# Surrogate-model predictions (not first-principles results)

* glassy SiTiON (33 at.% Si, 2.9 at.% Ti, 48.7 at.% O and 15.4 at.% N): ML-r²SCAN (remark: a learned potential made the glass) energy of formation -2.39 eV per atom
* tetragonal Lu5Dy5Co4Pt4Cu2Pb2Sb8 in I-4, No. 82: ML-r²SCAN ΔH_f -0.93 eV per atom
* hexagonal CeCuMg in P63mc, No. 186: ML-r²SCAN modulus of rigidity 19.8 GPa
* Zn0.625Cd0.375Te/Hg0.25Zn0.5Cd0.25Te on ZnTe(110): ML-HSE06 + SOC (remark: this method failed a lab check) CBO (second layer relative to the first layer) -0.36 eV
* orthorhombic Ag3Sn2Bi4Te12 in Imm2, No. 44: ML-r²SCAN predicted band gap 0.00 eV
* body-centered cubic W(110) on a LaLuO3(100) substrate: ML-r²SCAN+rVV10 with HSE06 band edges (remark: this method failed a lab check) n-type barrier height 2.40 eV
* NiSb2/β-Ga2O3(001) stack: ML-r²SCAN interfacial energy γ 1.47 J m⁻²
* orthorhombic SrRu2C2 in Fddd, No. 70: ML-r²SCAN, quasi-harmonic to first order direction-averaged linear expansion coefficient α_L(300 K) computed with the r2SCAN functional 5.9 ppm/°C
* cubic elemental manganese in I-43m, No. 217, dilute Sn impurity: ML-r²SCAN solution energy relative to the elemental solute -0.26 eV
* Er3Si5/BAs(001) stack: ML-r²SCAN interfacial energy γ 0.21 J m⁻²
* monoclinic Ti3Ge2Te2O16 in C2/m, No. 12: ML-DD-r²SCANH with spin-orbit coupling predicted band gap 4.56 eV
* glassy tungsten titanium aluminum oxide (Ti/(W+Ti+Al) = 0.31, Al/(W+Ti+Al) = 0.3): ML-r²SCAN+rVV10 (remark: a learned potential made the glass) ρ 4.70 g/cm3